Estimated by a model fitted to DFT

* hexagonal ruthenium(10-11)/orthorhombic Sr2Sn(101): ML-predicted r²SCAN+rVV10 (remark: this method failed a lab check: work of separation) work of separation 2.5 J/m²
* cubic TmAu(100)/cubic PdCu3(100): ML-predicted r²SCAN+rVV10 work of separation 3.48 J/m²